ML estimates for possibly hypothetical materials (not first-principles results).

[ML-r2SCAN+rVV10] CdTe (cadmium telluride) (Ima2, #46) (remark: without LO-TO splitting): highest phonon wavenumber at q = 0 (without LO–TO splitting) = 151 cm^-1
[ML-r2SCAN] Ag2TiHF7 (P2_1/m, #11) (remark: without LO-TO splitting): highest phonon wavenumber at q = 0 (without LO–TO splitting) = 2762 cm^-1
[ML-r2SCAN] CsTlRe2O8 (P21) (remark: without LO-TO splitting): highest phonon wavenumber at q = 0 (without LO–TO splitting) = 1010 cm^-1
[ML-r2SCANh] FePdAs2Se2 (P2_1, #4) (remark: without LO-TO splitting): highest phonon wavenumber at q = 0 (without LO–TO splitting) = 314 cm^-1